compound, symmetry, functional, result
"germanium-arsenic-selenium glass (16 at.% Ge, 15 at.% As and 69 at.% Se)", -, an ML model of a learned potential, density 4.02 g/cm³
Ru2GaZn9, "P4/mmm, No. 123", ML-r2SCAN, plasma frequency 4.36 eV